GeSbSeS glass (atomic ratio Ge:Sb:Se:S = 28:31:9:32) was studied in ML-r2SCAN+rVV10 (remark: a learned potential made the glass), where its formation energy equals -0.08 eV/atom. Within ML-RPBE, the (11-1) surface plane of monoclinic Si4 Ta3 Zr2 (#14) is found to have an adsorption energy of CO by RPBE of -1.91 eV. Within ML-DFT-HSE06, the point defect Ti$_\text{Al}$ in triclinic Al2 O5 Si1 (#2) (remark: further charges may be stable) is found to have a transition level above valence band (+1/0) of 3.55 eV. the β-Al$_{x}$In$_{1-x}$GaO$_{3}$ (x = 0.5)/β-Al$_{0.25}$In$_{0.5}$Ga$_{1.25}$O$_{3}$ interface, coherently strained to (010)-oriented β-Ga$_{2}$O$_{3}$ was studied in an ML model of a dielectric-dependent hybrid + SOC (remark: this method failed a lab check), where its hole barrier from the first layer into the second equals 0.07 eV. The (102) surface of CsAu4Bi4 (P42/nmc) was studied in ML-RPBE, where its work function equals 3.60 eV. SiB$_{1.273}$ glass (mass density 2.021 g cm⁻³) was studied in ML-r2SCAN+rVV10 (remark: a learned potential made the glass), where its formation energy equals 0.37 eV/atom. Cu5Li (Cmmm) was studied in ML-DFT-r2SCAN, where its predicted band gap equals 0.00 eV. the β-(Al$_{x}$Ga$_{1-x}$)$_{2}$O$_{3}$ (x = 0.25)/β-Al$_{1.25}$In$_{0.25}$Ga$_{0.5}$O$_{3}$ interface, coherently strained to (001)-oriented β-Al$_{0.25}$In$_{0.25}$Ga$_{1.5}$O$_{3}$ was studied in an ML model of a dielectric-dependent hybrid + SOC (remark: this method failed a lab check), where its electron barrier from the first layer into the second equals 0.29 eV. Within ML-r2SCAN+rVV10 with HSE06 band edges, a Be (10-10) contact on GaAs (100) (remark: this method failed a lab check) is found to have an electron barrier of 0.96 eV. Within ML-DFT-r2SCAN, Si (001) with a WP$_{2}$ overlayer, with Al segregation is found to have an interface energy of 1.27 J/m². GeSiSbTe glass (atomic ratio Ge:Si:Sb:Te = 13:13:9:65) was studied in ML-DFT-r2SCAN (remark: a learned potential made the glass), where its static dielectric constant equals 21.1. V2GeSiAs2 (P21/m) was studied in ML-DFT-r2SCAN, where its shear modulus equals 114 GPa. Within ML-r2SCAN+rVV10, tetragonal As1 Sb3 Si2 Zn2 (#130) is found to have a mean lattice thermal conductivity with one isotope of each element at 300 K by the Boltzmann equation in r2SCAN of 13.2 W/(m K). The (10-12) surface plane of hexagonal Au36 Ca3 Ge6 In2 Nb9 (#194) was studied in an ML model of the study of adsorption in HSE06 (starting from r2SCAN's structures), where its adsorption energy of CH3 by HSE06 equals 0.26 eV. Within ML-DFT-r2SCAN, tetragonal Ac2 Ba1 Te4 (#122) is found to have a bulk modulus of 41.5 GPa. monoclinic As3 Ba1 O8 (#11) (T/K = 300) was studied in ML-r2SCAN+U, where its isotopically pure lattice thermal conductivity equals 1.32 W/(m K).